# Learned estimates of DFT results (not simulated directly)

| formula | space group | method | remark | result |
|---|---|---|---|---|
| scandium oxyorthosilicate (Sc2SiO5) | Ibam | ML-DFT-r2SCAN | - | direction-averaged coefficient of linear thermal expansion (CLTE) at 300 K 5 ppm/K |
| Bi2Se3 (0001) (R-3m)/CoCr2O4 (100) (Fd-3m) heterostructure | - | ML-r²SCAN+rVV10 with HSE06 band edges | - | valence band discontinuity ΔEv (positive if higher in Bi2Se3) 1.2 eV |
| AlN3O9 | P2_1/c | ML-DFT-r2SCAN | - | electron band mass 7 mₑ |
| Rh (111) (Fm-3m)/Sr2PdO3 (001) (Immm) interface | - | ML-r²SCAN+rVV10 | this method failed a lab check | ideal work of separation 1.1 J m⁻² |